Crystal  Symmetry  Method  Remark  Largest spin moment within a sphere [μB]
NiO8P2Te  P1  ML-r2SCAN+U  -  1.7
Ho4LaMn3O12  Im-3  ML-r2SCAN+U  4f moments left out  3.5
I6K3Mo  Fd-3m  ML-r2SCAN+U+rVV10  -  2.6
Lu2Ni2O5  Cc  ML-r2SCAN+U  -  1.7
Co4RhY5  P4/mmm  ML-DFT (r2SCAN)  -  1.5
Na4IrO5  Pnma  ML-DFT (r2SCAN)  -  1.0
GaIrYb  Pnma  ML-DFT (r2SCAN)  -  0.3
FeGe6In4NiSc6  P-62m  ML-DFT (r2SCAN)  -  1.9
Mn2Pd5  C2/m  ML-DFT (r2SCAN)  -  4.2
V3Te2O4  P3m1  ML-r2SCAN+rVV10  -  1.3
OsSe6Te2  P2_1/c  ML-DFT (r2SCAN)  -  0.7
cobalt(II) sulfate  P3_121  ML-r2SCAN+U  -  2.6